Machine-learning estimates, not calculations

{"formula": "GaAs", "case": "complex of Na replacing Ga and C replacing As (NaGa–CAs)", "xc": "ML-predicted HSE06 hybrid DFT", "remark": "shallow levels aren't counted", "transition level below conduction band (-2/-3) [eV]": 0.52}
{"formula": "monoclinic HfO2", "case": "complex of a vacant Hf site and K replacing Hf (VHf–KHf)", "xc": "ML-predicted HSE06 hybrid DFT", "binding energy (positive if they attract) (K_Hf(-3) + v_Hf(0) → K_Hf–v_Hf(-3)) [eV]": 2.06}
{"formula": "cubic CaF2", "case": "complex of Se replacing F and Al replacing Ca (SeF–AlCa)", "xc": "ML-HSE06 hybrid DFT", "binding energy (positive if they attract) (Al_Ca(+1) + Se_F(+3) → Al_Ca–Se_F(+4)) [eV]": 0.18}
{"formula": "bixbyite In2O3", "case": "complex of Si replacing In and S replacing O (SiIn–SO)", "xc": "ML-estimated HSE06 hybrid DFT", "remark": "shallow levels aren't counted", "transition level above valence band (+7/+5) [eV]": 0.43}
{"formula": "Al2O3", "sg": "R-3c", "case": "P migration by the vacancy mechanism, corundum, on O's site, paired with a vacancy of O, charge -1", "xc": "ML-estimated r2SCAN meta-GGA", "migration barrier [eV]": 4.89}
{"formula": "monoclinic ZrO2", "case": "complex of Y replacing Zr and Te replacing O (YZr–TeO)", "xc": "ML-predicted HSE06 hybrid DFT", "binding energy (positive if they attract) (Te_O(+2) + Y_Zr(-1) → Te_O–Y_Zr(+1)) [eV]": 0.79}
{"formula": "4H-SiC", "sg": "P63mc", "case": "Sc on Si's site next to interstitial vanadium (V, which isn't a vacancy)", "xc": "surrogate HSE06 hybrid DFT", "binding energy (positive if they attract) (Sc_Si(-1) + vanadium_i(+3) → Sc_Si–vanadium_i(+2)) [eV]": 2.07}
{"formula": "Si", "case": "complex of Bi at a substitutional site and Ag at a substitutional site (BiSi–AgSi)", "xc": "surrogate HSE06 hybrid DFT", "binding energy (positive if they attract) (Ag_Si(0) + Bi_Si(+1) → Ag_Si–Bi_Si(+1)) [eV]": 0.38}
{"formula": "AlAs", "case": "Sn diffusing interstitially, neutral charge state", "xc": "ML-predicted r2SCAN meta-GGA", "migration barrier [eV]": 1.15}
{"formula": "β-Ga2O3", "sg": "C2/m", "case": "In on Ga's site next to interstitial Li", "xc": "ML-estimated HSE06 hybrid DFT", "binding energy (positive if they attract) (Fermi level at the host's own trapped hole's level) [eV]": 0.03}
{"formula": "hexagonal BN", "case": "complex of Y replacing B and Cl replacing N (YB–ClN)", "xc": "surrogate HSE06 hybrid DFT", "binding energy (positive if they attract) (Cl_N(-1) + Y_B(-1) → Cl_N–Y_B(-2)) [eV]": 1.98}
{"formula": "HfZrO4", "sg": "Pc", "case": "Be on Zr's site next to C on O's site, an ordered alloy", "xc": "ML-estimated HSE06 hybrid DFT", "binding energy (positive if they attract) (Fermi level at the host's own trapped hole's level) [eV]": 2.3}
{"formula": "2H-MoS2", "sg": "P63/mmc", "case": "Ga on Mo's site next to Ga on Mo's site", "xc": "ML-HSE06 hybrid DFT", "remark": "shallow levels aren't counted", "transition level above valence band (-2/-3) [eV]": 1}
{"formula": "C", "sg": "Fd-3m", "case": "interstitial H next to interstitial N", "xc": "surrogate HSE06 hybrid DFT", "remark": "shallow levels aren't counted", "transition level above valence band (0/-1) [eV]": 4.67}
{"formula": "AlN", "case": "complex of Ti replacing Al and Mo replacing Al (TiAl–MoAl)", "xc": "surrogate HSE06 hybrid DFT", "remark": "shallow levels aren't counted", "transition level above valence band (+4/+3) [eV]": 0.34}
{"formula": "GaN", "case": "complex of an interstitial H atom and an interstitial C atom (H_i–C_i)", "xc": "ML-predicted HSE06 hybrid DFT", "binding energy (positive if they attract) (Fermi level at the valence band's top) [eV]": -0.51}
{"formula": "wurtzite BeO", "case": "complex of an interstitial Fe atom and B replacing Be (Fe_i–B_Be)", "xc": "estimated HSE06 hybrid DFT", "binding energy (positive if they attract) (B_Be(-3) + Fe_i(-1) → B_Be–Fe_i(-4)) [eV]": 2.18}
{"formula": "rutile GeO2", "case": "complex of Sn replacing Ge and Ca replacing Ge (SnGe–CaGe)", "xc": "surrogate HSE06 hybrid DFT", "remark": "shallow levels aren't counted", "transition level above valence band (-1/-2) [eV]": 1.33}
{"formula": "hafnon (HfSiO4)", "case": "complex of La replacing Hf and Ga replacing Hf (LaHf–GaHf)", "xc": "ML-estimated HSE06 hybrid DFT", "binding energy (positive if they attract) (between neutral defects) [eV]": 0.84}
{"formula": "zinc-blende SiGe", "sg": "F-43m, No. 216", "case": "complex of an interstitial O atom and Pt replacing Si (O_i–Pt_Si), ordered mixed crystal", "xc": "ML-estimated HSE06 hybrid DFT", "binding energy (positive if they attract) (Pt_Si(-1) + O_i(0) → Pt_Si–O_i(-1)) [eV]": 0.39}
{"formula": "rutile TiO2", "sg": "P42/mnm", "case": "Al on Ti's site next to Te on O's site", "xc": "estimated HSE06 hybrid DFT", "remark": "shallow levels aren't counted", "transition level above valence band (+3/+1) [eV]": 1.17}
{"formula": "ZnO", "case": "complex of Cu replacing Zn and Cu replacing Zn (CuZn–CuZn)", "xc": "estimated HSE06 hybrid DFT", "remark": "shallow levels aren't counted", "transition level above valence band (0/-1) [eV]": 2.5}
{"formula": "Ag", "case": "Va_Ag-mediated Zr_Ag diffusion", "xc": "estimated r2SCAN meta-GGA", "migration barrier [eV]": 0.73}
{"formula": "InP", "case": "complex of an interstitial Na atom and Zn replacing In (Na_i–Zn_In)", "xc": "ML-estimated HSE06 hybrid DFT", "binding energy (positive if they attract) (Fermi level at the valence band's top) [eV]": 0.44}